Machine-learning estimates, not calculations

Compound, Functional, Remark, Work of separation [J/m²]
Cmcm Pd3S(110) on F-43m ScPtSb(100), ML-predicted r2SCAN+rVV10, this method failed a lab check: work of separation, 2.6
YNiBi(110) covered by CaBr2(110), ML-predicted r2SCAN+rVV10, -, 0.65
Nb3Si(100) covered by WC(10-10), ML-predicted r2SCAN+rVV10, -, 4.27
fcc Co(111) covered by Pd3S(001), ML-predicted r2SCAN+rVV10, -, 2.88
MgV2O6(001) covered by Fe3C(110), ML-predicted r2SCAN+rVV10, this method failed a lab check: work of separation, 1.61
MgGeP2(110) covered by Ni3N(0001), ML-predicted r2SCAN+rVV10, this method failed a lab check: work of separation, 2.88
CuBS2(110) covered by WC(10-10), ML-predicted r2SCAN+rVV10, this method failed a lab check: work of separation, 1.44
TaN(10−11) (ε-TaN structure)/RuAl(110) interface, ML-predicted r2SCAN+rVV10, "this method has passed no lab check, and failed one on pairs that react", 3.61
Cs2SnCl6(100) covered by Al(111), ML-predicted r2SCAN+rVV10, this method failed a lab check: work of separation, 0.2
PbTe(110) covered by V5Si3(100), ML-predicted r2SCAN+rVV10, this method failed a lab check: work of separation, 2.24
Rb2PtCl6(100) covered by Ba2ZnBi2(010), ML-predicted r2SCAN+rVV10, -, 0.36
BiOCl(001) covered by BaTe(100), ML-predicted r2SCAN+rVV10, -, 0.26
TiC(100) covered by LaGa2(0001), ML-predicted r2SCAN+rVV10, -, 2.19
LuMg(100) covered by TiGe2(010), ML-predicted r2SCAN+rVV10, -, 2.89
B6O(01-12) covered by LaCuO3(11-20), ML-predicted r2SCAN+rVV10, this method failed a lab check: work of separation, 3.91
P-3m1 SrZn2As2(0001) on P63/mmc MoTe2(0001), ML-predicted r2SCAN+rVV10, -, 0.44
C2/m NbAs2(001) on I4/mmm ZrH2(101), ML-predicted r2SCAN+rVV10, -, 2.32
Fm-3m Ag(110) on P21/c Ca3WO6(010), ML-predicted r2SCAN+rVV10, this method failed a lab check: work of separation, 0.97
Mo(110) covered by TmTl(110), ML-predicted r2SCAN+rVV10, -, 3.12
Sb(0001) on ZrO2(100) (polar orthorhombic hafnia structure), ML-predicted r2SCAN+rVV10, this method failed a lab check: a work of adhesion's change between two substrates, 0.36
NaF(100) covered by Mo3Te4(10-11), ML-predicted r2SCAN+rVV10, this method failed a lab check: work of separation, 0.32
hexagonal CdS(10-10) covered by HfTe2(0001), ML-predicted r2SCAN+rVV10, this method failed a lab check: work of separation, 0.33
RbHoS2(11-20) covered by Ta(110), ML-predicted r2SCAN+rVV10, this method failed a lab check: work of separation, 1.65
Ag2BaS2(0001) covered by TiRu(111), ML-predicted r2SCAN+rVV10, this method failed a lab check: work of separation, 2.65
P-3m1 ZrTe2(0001) on R-3m Pt3Te4(0001), ML-predicted r2SCAN+rVV10, -, 0.45
CuRhO2(01-12) covered by TaN(10-10) (P-62m), ML-predicted r2SCAN+rVV10, this method failed a lab check: work of separation, 3.28
TiO2(101) (P4_2/mnm) covered by AgInSe2(110), ML-predicted r2SCAN+rVV10, -, 0.44
BaCeO3(001) covered by Pd16S7(110), ML-predicted r2SCAN+rVV10, this method failed a lab check: work of separation, 1.34
MgF2(110) covered by CsHgF3(110), ML-predicted r2SCAN+rVV10, -, 1.06
MoB2(01−12) (rhombohedral MoB2 type)/Al(111) interface, ML-predicted r2SCAN+rVV10, "this method has passed no lab check, and failed one on pairs that react", 3.03
Ag(100) covered by PtGe(101), ML-predicted r2SCAN+rVV10, -, 2.07
Ir(100) covered by ZrW2(111), ML-predicted r2SCAN+rVV10, -, 6.86